* Ac1 Ca1 O6 Re1 (P312), (112̄2)-oriented surface: ML-r2SCAN ionization energy 6.06 eV
* O4 W1 Zn1 (P2/c), O self-interstitial: ML-HSE06 (remark: further charges may be stable) transition level above valence band (+1/0) 1.26 eV
* Ga7Se10 (R32), (01-15) surface: ML-r2SCAN surface energy 0.41 J/m²
* amorphous Fe33Mo30La25Si12 oxide: ML-r2SCAN with HSE06's shift (remark: a learned potential made the glass; this method failed a lab check) estimated Tauc gap 4.10 eV